Surrogate-model predictions

* 4H-SiC [P63mc], Mg on Si's site next to Sn on C's site: estimated HSE06 (remark: shallow levels aren't counted) charge-state transition level (2+/+) referenced to the VBM 0.38 eV